The numbers that follow are not calculations or measurements: all are machine-learned estimates of what the specified method would give. Some random noise has been added.

Method: estimated r2SCAN; property: relaxed separation energy per unit area; structure: Au(001)/rock salt-type VC(001) with Mn at a dose of 1.4e15 cm^-2 between film and substrate (remark: not checked against measurements); value: about 2.8 J/m².
Property: work of separation; system: the NiAl(110)/Li2O(110) (antifluorite structure) interface after the addition of 5.7 Cl atoms per square nanometre (remark: not checked against measurements); estimated r2SCAN value: 0.14 J/m2.
The predicted separation energy per unit area (after relaxation, impurity kept on the side that minimizes the energy) for an interface holding S impurities at 1.2e15 cm⁻² between Pd(111) and ζ-Fe2N-type Mo2C(101) (remark: this method has passed no lab check, and failed one on pairs that react), using estimated r2SCAN+rVV10, is 1.99 J/m2.
Entry for a layer of Ir(111) on a substrate of Pt-ended PtCoO2(0001) (delafossite structure) with Cl at an areal density of 12.5 nm^-2 sandwiched between them (remark: this method has passed no lab check, and failed one on pairs that react): estimated r2SCAN+rVV10 relaxed separation energy per unit area = about 1.39 J/m².
At the estimated r2SCAN+rVV10 level, the work of adhesion (energy per area to part the interface into relaxed surfaces, leaving the impurity where the energy is lower) for the Ag(111)/Mo-ended Mo2B(001) (CuAl2 structure) boundary decorated with 8.7 atoms/nm² of C (remark: this method has passed no lab check, and failed one on pairs that react) is about 2.1 J/m².
